1. NaH14C10N9O2 in P21/c, for T = 300 K: ML-r2SCAN+rVV10 heat-capacity-weighted phonon–phonon linewidth in per cent of frequency 5.84
2. NaGeNbO5 in P21/c, for T = 300 K: ML-r2SCAN heat-capacity-weighted phonon–phonon linewidth in per cent of frequency 3.67